A fitted model's guesses for real and hypothetical materials (not simulated directly)

ML-HSE06 run on MnCaGe2O6 (P42mc) finished: index of refraction (n) = 1.88